Estimated by a model fitted to DFT

{"compound": "polar orthorhombic HfO2", "system": "beryllium at a hafnium site next to an yttrium atom occupying a hafnium site", "method": "ML-estimated HSE06", "remark": "shallow levels aren't counted", "thermodynamic +1/0 level above the valence band [eV]": 0.77}
{"compound": "wurtzite GaN", "system": "complex of a N vacancy and interstitial Ni", "method": "estimated HSE06", "neutral binding energy [eV]": 1.54}
{"compound": "rutile GeO2", "space_group": "P42/mnm", "system": "Be on Ge's site next to interstitial Fe", "method": "estimated HSE06", "binding energy (positive if they attract) (Be_Ge(-2) + Fe_i(+1) → Be_Ge–Fe_i(-1)) [eV]": 1.76}
{"compound": "β-Si3N4", "system": "La(i), q = +1", "method": "ML-r2SCAN", "migration enthalpy [eV]": 0.5}
{"compound": "cubic In2O3", "system": "complex of calcium substituting for indium and calcium on the indium site", "method": "ML-estimated HSE06", "remark": "shallow levels aren't counted", "position of the +1/0 level above the VBM [eV]": 0.64}
{"compound": "rutile SnO2", "system": "nearest-neighbour configuration of one Cd atom in place of a host Sn atom and C on the O sublattice", "method": "surrogate HSE06", "binding energy (positive if they attract) (C_O(+6) + Cd_Sn(-2) → C_O–Cd_Sn(+4)) [eV]": 5.1}
{"compound": "4H-SiC", "space_group": "P63mc", "system": "nearest-neighbor pair of a Na_i interstitial and Ga in place of one Si atom", "method": "ML-estimated HSE06", "stabilization energy of the pair in Ga_Si(-1) + Na_i(+1) → Ga_Si–Na_i(0) [eV]": 0.67}
{"compound": "theta-Al2O3", "system": "nearest-neighbour pair of Fe on the Al sublattice and Mg at a site normally held by Al", "method": "ML-HSE06", "binding energy (positive if they attract) (Fe_Al(+2) + Mg_Al(0) → Fe_Al–Mg_Al(+2)) [eV]": 0.52}
{"compound": "h-BN", "space_group": "P63/mmc", "system": "Sc atom occupying a B site beside P substituting for N", "method": "ML-estimated HSE06", "energy gain upon P_N(0) + Sc_B(-1) → P_N–Sc_B(-1) [eV]": 0.71}
{"compound": "zinc-blende GaAs", "space_group": "F-43m", "system": "Si occupying one Ga site as a nearest neighbour of Ba occupying one Ga site", "method": "surrogate HSE06", "binding energy evaluated at the valence band's top [eV]": 0.15}
{"compound": "Sc2O3", "system": "N on interstitial sites [+1], bixbyite", "method": "ML-estimated r2SCAN", "diffusion barrier [eV]": 1.75}
{"compound": "3C-GaP", "system": "C at a site normally held by P adjacent to the Sr_Ga substitutional defect", "method": "estimated HSE06", "neutral complex dissociation energy [eV]": 0.97}
{"compound": "monoclinic ZrO2", "space_group": "P2_1/c", "system": "vanadium interstitial complexed with a N atom occupying an O lattice site", "method": "ML-HSE06 hybrid DFT", "remark": "shallow levels aren't counted", "transition level above valence band (+1/0) [eV]": 3.49}
{"compound": "ZB InP", "system": "1NN complex of an extra N atom between lattice sites with Nb on the In sublattice", "method": "ML-estimated HSE06", "defect-pair binding energy for Nb_In(+1) + N_i(0) → Nb_In–N_i(+1) [eV]": 1.29}
{"compound": "silicon", "system": "complex of an Au atom occupying a Si site and substitutional Zn on the Si sublattice", "method": "surrogate HSE06", "remark": "shallow levels aren't counted", "-1/-2 level, VBM-referenced [eV]": 1.11}
{"compound": "ceria (CeO2)", "space_group": "Fm-3m", "system": "Ce_O substitution next to a missing Ce atom", "method": "ML-HSE06", "remark": "shallow levels aren't counted", "CBM-referenced depth of ε(+5/+3) [eV]": 2.37}